Estimates, from a fitted model

Columns: ML-estimated unit-cell parameter a [nm]; ML-estimated bulk modulus [GPa]; ML-estimated Debye temperature Θ_D [kelvin]; ML-estimated melting point [K]; ML-estimated enthalpy of formation [eV atom⁻¹]
Ba3Sr4Y3O9F5 (P63mc) is 0.4834, 88, 360, 2037, -3.68
PrAl₃B₄O₁₂ (R32, rhombohedral) is 0.971, 184, 690, 1561, -3.17
Ta₂W₂O₁₁ (R3̄m, rhombohedral) is 0.5754, 52, 270, 1551, -2.55
LaSnGe3 (I4mm) is 0.4504, 69, 250, 1106, -0.50
CoNaO₉P₃ (P6̄c2, hexagonal) is 0.759, 56, 490, 1097, -2.33
Cd0.8Mg0.2Se (P63mc) is 0.4342, 52, 190, 1444, -0.87
Ta₂Ga₄H (I4/mmm, tetragonal) is 0.647, 137, 320, 1230, -0.21
Ce₀.₂Pr₁.₈Cr₁₇C₁.₇₇ (R3̄m, rhombohedral) is 0.914, 160, 450, 1706, 0.01
CeCuSb (P6₃/mmc, hexagonal) is 0.4473, 69, 260, 1542, -0.81
Ni₆W₆Si (Fd3̄m, cubic) is 0.927, 306, 400, 2009, -0.17
SiSn₆S₈ (P6₃mc, hexagonal) is 0.973, 23.6, 200, 874, -0.51
RbMoF₆ (R3̄, rhombohedral) is 0.731, 9.9, 170, 585, -2.77
Li₇N₂Cl (F4̄3m, cubic) is 0.5529, 46.4, 610, 1095, -0.77
SrFe2B2 (I4/mmm) is 0.3751, 84, 410, 1610, -0.22
Rb₃In₂B₃O₉ (R3̄c, rhombohedral) is 0.758, 62, 330, 1394, -2.34
BaIr₄Sb₁₁Sn (Im3̄, cubic) is 0.924, 103, 250, 1417, -0.43
Co₂VTi (Fm3̄m, cubic) is 0.5509, 192, 420, 1760, -0.31
LiNdSe₂ (R3̄m, rhombohedral) is 0.4203, 42.0, 250, 1626, -1.90
LiAlCuF6 (P321) is 0.5794, 65, 480, 1060, -3.07
NdBiSe2O (P4/nmm) is 0.4107, 65, 200, 1420, -1.74
Sr₆Li₂Mn₂Ru₂O₁₇ (P6₃/mmc, hexagonal) is 0.5407, 111, 430, 1627, -2.36
Y₄Sb₂.₉₇Bi₀.₀₃ (I4̄3d, cubic) is 0.981, 73, 250, 2158, -1.18
GeBi (Pm3̄m, cubic) is 0.4822, 58, 160, 575, 0.02
Os₃Si₀.₆P₀.₄ (Fm3̄m, cubic) is 0.745, 340, 300, 2205, -0.09